Machine-learning estimates, not calculations

A W–Lu defect pair (W_Hf–Lu_Hf) in ferroelectric orthorhombic hafnium(IV) oxide was studied in ML-estimated HSE, where its binding energy of the complex for neutral pair from neutral constituents (energy released on pairing) equals 3.15 eV.
Within ML-predicted HSE, Ca on Ga's site next to In on Ga's site in zinc-blende GaAs (F-43m) is found to have a binding energy of the complex for Fermi energy at the valence band edge (energy released on pairing) of -0.05 eV.